compound & symmetry & case & theory & remark & result \\
\hline
oxygen in aluminum at 600 K & - & - & ML-r2SCAN & - & Gibbs free energy of grain boundary segregation -0.32 eV \\
BaO₁₃Si₃Y₄ & P1̄, triclinic & - & ML-r2SCAN & - & predicted band gap 5.51 eV \\
interface of PbSnO₃ with LaAlO₃, pseudomorphic on NdGaO₃(001) & - & - & an ML model of a dielectric-dependent hybrid+SOC & this method failed a lab check & band offset VBM(PbSnO₃) − VBM(LaAlO₃) 0.64 eV \\
GeSe₃Sn & R3̄, rhombohedral & temperature: 300 & ML-r2SCAN+rVV10 & - & direction-averaged phonon thermal conductivity of the isotopically pure crystal at 300 K from the Boltzmann transport equation with r2SCAN 2.09 W m-1 K-1 \\
ZnGeO₃ (zinc metagermanate) & R3c, rhombohedral & N replacing O & ML-HSE06 & further charges may be stable & E(0/−1) - E_VBM 2.04 eV \\
Mg₃Ni₈Rh & R3m, rhombohedral & - & ML-r2SCAN & - & shear modulus 79 GPa \\
Fe₂O₁₆Rb₂SnTi₅ & P1, triclinic & neutral O vacancy, O-rich & ML-r2SCAN+U & - & defect formation enthalpy ΔHf 3.59 eV \\
single-layer MoSSe (Se side down) on an Au(110) electrode & - & - & ML-r2SCAN+rVV10 & - & energy per unit area to separate the interface into unrelaxed slabs 0.79 J/m^2 \\